1. single-layer MoSi<sub>2</sub>N<sub>4</sub>/Cu (100) interface: ML-r2SCAN+rVV10 rigid work of separation 0.50 J/m2
2. Sc<sub>5</sub>Ru in C2/m, No. 12: ML-DFT (r2SCAN) shear modulus 39.7 GPa